Surrogate-model predictions

ML-r2SCAN+rVV10 gives the I4/mmm TiAl3(001)/Pm-3m LaZn(110) interface an interfacial work of separation of 2.53 J/m².